Task: estimate the ML-r2SCAN+rVV10 with HSE06 band edges result for cubic ZnAl₂O₄ (110) with a trigonal PtSe₂ (0001) overlayer (remark: this method failed a lab check).
Answer: barrier height ΦBn 2.84 eV

Task: estimate the ML-HSE06 hybrid DFT result for amorphous Si54Ta40Y6 oxide (remark: a learned potential made the glass).
Answer: predicted E_gap (incl. tail states) 5.10 eV

Q: What does ML-r2SCAN meta-GGA give for SrNd₂Zn₃Co₃Pb in F4̄3m?
A: The room-temperature resistivity is 108 uOhm cm.

Q: What does ML-HSE06 with spin–orbit coupling give for the junction between InₓGa₁₋ₓAs (x = 0.5) and AlₓGa₁₋ₓAs (x = 0.3125), pseudomorphic on GaAs(001) (remark: this method failed a lab check)?
A: The band offset CBM(Al₀.₃₁₂₅Ga₀.₆₈₇₅As) − CBM(In₀.₅Ga₀.₅As) is 0.60 eV.

Task: estimate the ML-HSE06 hybrid DFT result for the (110) surface of Zn2GaPN4 in Pmn21 (from the bulk band edges).
Answer: ionization potential (IP) 6.01 eV

Task: estimate the ML-r2SCAN, quasi-harmonic to first order result for CaMgAlTe₁₂Pd₁₅ in P6̄m2.
Answer: direction-averaged linear expansion coefficient αL(300 K) computed with the r2SCAN functional 14.2 ×10⁻⁶ K⁻¹

Task: estimate the ML-r2SCAN+rVV10 result for KEuZnO₃ in Cmcm.
Answer: predicted band-gap energy 0.39 eV

Task: estimate the ML-r2SCAN meta-GGA result for silicon mononitride in Cmc2₁.
Answer: predicted band-gap energy 2.09 eV